Formula, Space group, System, Theory, Remark, Result
MgSnO3 (magnesium metastannate), #148, Vac_O center, ML-r²SCAN with HSE06 band edges, further charges may be stable, transition level ε(0/+1) measured from the VBM 2.73 eV
amorphous Zr22.7Al12.8O64.5, -, -, ML-DFT (r2SCAN), a learned potential made the glass, εs 18.5